Neural-network predictions for real and hypothetical materials (not simulated directly)

crystal  functional  remark  interlayer separation energy [J m-2]
bilayer of Ta2PdTe6  ML-r²SCAN+rVV10  this method failed a lab check  0.35